ML estimates

With ML-r2SCAN, we obtain for NbO5As [P2_1/c, No. 14] a B of 55 GPa. Calculations on GaCuZnZr [F-43m, No. 216] with ML-r2SCAN yield a B of 125 GPa. Calculations on Sc8LaSr2O3 [P-42m, No. 111] with ML-r2SCAN yield a B of 53 GPa. Calculations on MnNa2Cl6 [Fm-3m, No. 225] with ML-r2SCAN+U+rVV10 yield a B of 20 GPa. Calculations on Mg2NiY [Cmcm, No. 63] with ML-r2SCAN yield a B of 63 GPa. With ML-r2SCAN, we obtain for RhCu [Pm-3m] a B of 212 GPa. With ML-r2SCAN+U, we obtain for Ti24SiNiO52 [C2, No. 5] a B of 198 GPa. With ML-r2SCAN, we obtain for Sr2Rh2Au [Cmmm] a B of 66 GPa. Calculations on Bi2RuSb2 [Ibam, No. 72] with ML-r2SCAN yield a B of 70 GPa. Calculations on Al15V3Pd2 [I4/mmm] with ML-r2SCAN yield a B of 115 GPa. Calculations on Ca6CTe5 [C2/m] with ML-r2SCAN+rVV10 yield a B of 42 GPa. Calculations on Sn9AgAl6La9Ca4 [C2/m, No. 12] with ML-r2SCAN yield a B of 53 GPa. With ML-r2SCAN, we obtain for Cu12Au6Bi [Im-3] a B of 141 GPa. Calculations on ZnMn3La2 [R-3m, No. 166] with ML-r2SCAN yield a B of 50 GPa. With ML-r2SCAN, we obtain for Co3Ti2Ho [P4/mmm, No. 123] a B of 129 GPa. Calculations on Zr5Al4Co [P4/mmm] with ML-r2SCAN yield a B of 112 GPa. With ML-r2SCAN, we obtain for Ti4CaBa3O12 [C2, No. 5] a B of 131 GPa. With ML-r2SCAN+rVV10, we obtain for SnSb3 [Im-3m] a B of 60 GPa. With ML-r2SCAN, we obtain for NaBa3Be3B3O9F4 [R3m, No. 160] a B of 70 GPa. Calculations on RbBO2 [R-3c] with ML-r2SCAN yield a B of 29 GPa. With ML-r2SCAN, we obtain for Zn2Ca2Sb2O7 [R3, No. 146] a B of 55 GPa. Calculations on LuLa3O6 [R-3, No. 148] with ML-r2SCAN yield a B of 123 GPa. Calculations on Zr4C2P [Cmcm, No. 63] with ML-r2SCAN yield a B of 176 GPa. With ML-r2SCAN, we obtain for W2IrPdCu2Ga2 [P-4m2] a B of 215 GPa. Calculations on Pd2Ba3Sb4 [P6_3cm, No. 185] with ML-r2SCAN yield a B of 45 GPa. Calculations on PuPdB2 [Pnma] with ML-r2SCAN yield a B of 146 GPa. Calculations on Y8CTe4Se3 [R-3m, No. 166] with ML-r2SCAN+rVV10 yield a B of 75 GPa. With ML-r2SCAN, we obtain for Au3Ni4Mg9Sr8 [P-6, No. 174] a B of 36 GPa. Calculations on Pt9Fe16Al3Ti4 [Pm, No. 6] with ML-r2SCAN yield a B of 180 GPa. Calculations on BaHfPd2 [Fd-3m] with ML-r2SCAN yield a B of 75 GPa. Calculations on TaRhSiPd [F-43m] with ML-r2SCAN yield a B of 222 GPa. Calculations on In11MnZr [C2/m, No. 12] with ML-r2SCAN yield a B of 53 GPa.